At the ML-DFT-r2SCAN level, B7BiO12 [P2/m] shows an E_form of -2.38 eV per atom. At the ML-DFT-r2SCAN level, BaGaAs2 [Cmcm] shows an E_form of -0.82 eV per atom. According to ML-DFT-HSE06, Na2Ba3Sr3Ca2B6N12 [R-3m] has an E_form of -1.05 eV per atom. According to ML-DFT-r2SCAN, PoY2ReO6 [P21/c] has an E_form of -2.57 eV per atom. At the ML-r²SCAN+rVV10 level, Au2SiSe5 [Pbam] shows an E_form of -0.17 eV per atom. According to ML-r²SCAN+rVV10, PrClF2 [P21/m] has an E_form of -3.87 eV per atom. According to ML-r²SCAN+U, CsTlRhMo2O3(PO4)3 [Pmmn] has an E_form of -2.12 eV per atom. According to ML-r²SCAN+rVV10, LiSiAsTe [Pca21] has an E_form of -0.44 eV per atom.